Machine-learning estimates, not calculations

Q: What does estimated HSE06 give for a Se–Zn defect pair (Se<sub>O</sub>–Zn<sub>Hf</sub>) in zircon-type HfSiO<sub>4</sub>?
A: The binding energy (positive if they attract) (Se_O(+2) + Zn_Hf(-2) → Se_O–Zn_Hf(0)) is 3.03 eV.

Task: estimate the ML-HSE06 result for Ta on Hf's site next to Ta on Hf's site in HfZrO4 (Pc) (an ordered alloy) (remark: shallow levels aren't counted).
Answer: transition level above valence band (0/-1) 5.02 eV

Task: estimate the ML-r2SCAN result for diffusion of the F<sub>Si</sub>-Vac<sub>Si</sub> complex in Si (Fd-3m) (diamond-cubic, charge state 0).
Answer: migration barrier 2.18 eV

Task: estimate the ML-predicted HSE06 result for C on O's site next to Li on Zr's site in monoclinic ZrO2 (P21/c) (remark: shallow levels aren't counted).
Answer: transition level below conduction band (-3/-5) 1.17 eV

Q: What does surrogate HSE06 give for an As–vacancy defect pair (As<sub>Ge</sub>–Vac<sub>Ge</sub>) in zincblende Si<sub>0.5</sub>Ge<sub>0.5</sub> (F-43m) (compositionally ordered alloy) (remark: shallow levels aren't counted)?
A: The transition level below conduction band (+1/0) is 0.94 eV.

Q: What does estimated HSE06 give for a Be–H defect pair (Be<sub>Si</sub>–H<sub>i</sub>) in β-Si<sub>3</sub>N<sub>4</sub> (P6<sub>3</sub>/m)?
A: The binding energy (positive if they attract) (between neutral defects) is 4.87 eV.

Task: estimate the ML-estimated HSE06 result for a Ta–F defect pair (Ta<sub>Si</sub>–F<sub>i</sub>) in 4H-SiC.
Answer: binding energy (positive if they attract) (Ta_Si(+1) + F_i(+1) → Ta_Si–F_i(+2)) 0.53 eV

Q: What does ML-HSE06 give for a C–Nb defect pair (C<sub>O</sub>–Nb<sub>Zn</sub>) in wurtzite ZnO?
A: The binding energy (positive if they attract) (C_O(0) + Nb_Zn(+1) → C_O–Nb_Zn(+1)) is 1.79 eV.

Q: What does ML-HSE06 give for a K–S defect pair (K<sub>Hf</sub>–S<sub>O</sub>) in monoclinic HfO<sub>2</sub> (P2<sub>1</sub>/c) (remark: shallow levels aren't counted)?
A: The transition level below conduction band (+3/+1) is 4.01 eV.

Q: What does ML-predicted HSE06 give for a Mg–Cu defect pair (Mg<sub>Si</sub>–Cu<sub>i</sub>) in quartz (SiO<sub>2</sub>) (P3<sub>2</sub>21)?
A: The binding energy (positive if they attract) (between neutral defects) is 7.02 eV.

Q: What does ML-predicted HSE06 give for diffusion of the P<sub>O</sub>-Vac<sub>O</sub> complex in Al<sub>2</sub>O<sub>3</sub> (C2/m) (θ-phase, charge state +1)?
A: The migration barrier is 2.82 eV.

Q: What does ML-predicted HSE06 give for a S–Zr defect pair (S<sub>C</sub>–Zr<sub>C</sub>) in diamond (C)?
A: The binding energy (positive if they attract) (S_C(-1) + Zr_C(0) + e⁻ → S_C–Zr_C(-2)) is 1.62 eV.